Rough figures, taken from calculations and perturbed at random

monoclinic HfO2 [P21/c], Sc on Hf's site by approximate HSE06 (remark: the host may rearrange around Sc_Hf(+1)) → ε(+1/0) referenced to the valence band edge 0.3 eV
α-Al2O3, Hf on Al's site by approximate HSE06 → transition level above valence band (0/-1) 7.97 eV